Estimates, from a fitted model

For each compound: ML-estimated bulk modulus B [gigapascals]; ML-estimated volume per atom [Å³]; ML-estimated thermal conductivity [W/(m K)]
LaSc$_2$As$_3$ (lanthanum scandium arsenide), 83 23.0 2.9
Zn2NiC, 143 11.53 26
Mo0.26Se0.74S2, 13.2 24.9 2.2
V0.02La0.98Te3, 42.4 31.6 21
Nd-Y compound Nd$_{0.35}$Y$_{0.65}$, 37.9 33.1 10
Nb$_{1.7}$V$_{0.3}$AsC, 214 13.79 21
PdTe$_4$Au, 52 25.7 1.6
NbGeSe, 94 18.21 6.0
NiBr$_2$O$_6$, 32.0 13.97 3.0
MnSiPb, 61 18.71 7.4
Ba$_7$Ce$_3$Mn$_2$O$_{15}$ (barium cerium manganese oxide), 97 16.83 1.5
Cr-Ga-Ni compound Cr$_2$GaNi (P6$_3$/mmc), 149 12.50 9
Sm$_{1.92}$Nd$_{0.08}$O$_3$ (samarium neodymium oxide), 143 15.61 2.6
RbZnVO$_4$ (rubidium zinc vanadium oxide), 35.4 17.11 1.8
Tl$_{0.25}$InCu$_{0.75}$Se$_2$ (thallium indium copper selenide), 41.2 25.3 1.3
GeSO3, 23.1 14.89 3.6
Sb$_3$O$_4$ (Immm), 28.3 16.96 3.0
Rb2LaCl5, 20.1 31.2 0.9
BaSe$_6$ (barium selenide), 19.0 29.4 0.67
Ba$_{0.92}$Ni$_4$Sb$_{8.56}$Sn$_{3.44}$, 78 23.4 14
CdPCl$_5$, 14.9 26.6 0.9
Hf$_{0.9}$Zr$_{0.1}$Br$_{1.06}$ (hafnium zirconium bromide), 46.3 24.9 1.5
Cu$_6$Sn$_{4.5}$Ge$_{0.5}$ (copper tin germanide), 88 17.37 40
SrP$_{1.7}$Ga$_{2.3}$, 58 22.2 3.8
La$_2$FeN$_3$ (lanthanum iron nitride), 136 15.01 4.3
BaIn, 24.3 37.5 10
NbGe$_3$ (niobium germanide), 134 16.68 18
Ag$_2$MoS$_4$ (silver molybdenum sulfide) (Pnma), 20.9 23.5 1.1
SnN$_3$ (tin nitride), 70 12.91 14
Fe$_6$O$_5$ (iron oxide), 141 10.53 4.8
P$_2$MoO$_6$, 52 13.06 7.1
BSe$_2$, 13.6 23.5 5.1